film of Os(0001) on LiF(110) (rock salt type) by ML-r2SCAN+rVV10 with HSE06 band edges -> electron barrier height 6.3 eV